Machine-learning estimates for materials that may not exist (not calculations)

When a-Te0.52Se0.28Ge0.14As0.06 is calculated with ML-r2SCAN+D3 (remark: a learned potential made the glass), the formation energy is 0.0 eV/atom.
We ran ML-r2SCAN+D3 on a-Te0.81Ga0.08Ge0.06Sb0.05 (remark: a learned potential made the glass) and found that its formation energy is 0.0 eV/atom.
When a-Si0.44Ta0.42La0.14O2.14 is calculated with ML-r2SCAN (remark: a learned potential made the glass), the formation energy is -3.1 eV/atom.
We ran ML-r2SCAN+D3 on amorphous As14Si86 (remark: a learned potential made the glass) and found that its formation energy is -0.4 eV/atom.